amorphous Sr19.7Si14.8Y6.6O59 by ML-r2SCAN meta-GGA (remark: a learned potential made the glass) -> form. energy -3.28 eV atom⁻¹
amorphous germanium-antimony-selenium (16 at.% Ge, 14 at.% Sb and 70 at.% Se) by ML-r²SCAN+D3 (remark: a learned potential made the glass) -> form. energy -0.13 eV atom⁻¹